Surrogate-model predictions

1. beta-Si3N4 (space group P63/m), complex of In on the Si site and Y substituting for Si: estimated HSE06 binding energy for all-neutral constituents 0.42 eV
2. cubic diamond (C), Cd_C-Hf_C complex: surrogate HSE06 binding energy of the +2 complex 4.16 eV
3. wurtzite AlN (space group P63mc), P at a site normally held by N paired with a single W atom replacing Al at nearest-neighbour distance: ML-estimated HSE06 fixed-charge binding energy for P_N(0) + W_Al(+3) → P_N–W_Al(+3) 0.68 eV
4. baddeleyite-type HfO2, C on Hf's site next to interstitial Cu: ML-HSE06 pair binding energy at total charge +2 1.66 eV
5. cubic GaAs, interstitial Li paired with substitutional O on the As site at nearest-neighbour distance: ML-predicted HSE06 binding energy of the neutral pair 1.33 eV
6. 2H-MoS2, C on the S site next to a Sn atom occupying a Mo site: surrogate HSE06 reaction energy gain for C_S(0) + Sn_Mo(0) → C_S–Sn_Mo(0) 0.6 eV
7. silicon, extra Mn atom between lattice sites directly beside the N-on-Si substitution: ML-HSE06 binding energy at E_F = the valence band's top 0.99 eV
8. bixbyite Y2O3, Ga_Y-Ga_Y pair: surrogate HSE06 neutral complex dissociation energy 0.34 eV
9. zinc-blende InP (space group F-43m), Ga on In's site next to a vacancy of P: surrogate HSE06 binding energy (positive if they attract) (Fermi level at the conduction band's bottom) -0.01 eV
10. Hf0.5Zr0.5O2 in hafnia's polar orthorhombic form, with Hf and Zr in alternate (001) planes, substitutional Y on the Zr sublattice beside Li replacing a Hf atom: ML-predicted HSE06 fixed-charge binding energy for Li_Hf(-1) + Y_Zr(-1) → Li_Hf–Y_Zr(-2) 0.36 eV
11. B4 ZnO, N_O substitution beside magnesium substituting for zinc: ML-HSE06 binding energy at E_F = mid-gap 0.01 eV
12. cubic CdTe, Ga_Cd-Sr_Cd complex: surrogate HSE06 association energy for Ga_Cd(+1) + Sr_Cd(0) → Ga_Cd–Sr_Cd(+1) 0.11 eV
13. quartz-type GeO2, interstitial Be next to interstitial Cr: ML-HSE06 binding energy (positive if they attract) (between neutral defects) 1.19 eV
14. zinc-blende SiGe, substitutional Li on the Si sublattice next to a Sb atom occupying a Si site, an ordered alloy: estimated HSE06 complex binding energy for total charge -1 0.65 eV
15. bixbyite In2O3 (space group Ia-3), nearest-neighbor pair of a Zr atom occupying an In site and Sc in place of one In atom: estimated HSE06 complex binding energy for total charge +1 0.08 eV
16. monoclinic ZrO2 (space group P21/c), first-neighbour pair formed by a single Fe interstitial and one W atom in place of a host Zr atom: ML-estimated HSE06 neutral-state association energy 0.39 eV